{"formula": "Al₂Cu₆Ga₂₁La₁₁Zn₂", "sg": "Amm2, No. 38", "xc": "ML-r2SCAN meta-GGA", "plasma frequency [eV]": 2.40}